Crystal  Space group  Case  Functional  E_f (close antisite pair) [eV]
Mg2Sc2O5  Pna2_1  Mg_Sc–Sc_Mg double antisite, charge: 0  ML-r2SCAN meta-GGA  0.53